Values estimated by a neural network for known or invented materials (not calculations).

1. Ag(001) on TeO2(100) (paratellurite structure): ML-r2SCAN+rVV10 (remark: this method failed a lab check) work of separation 0.4 J/m2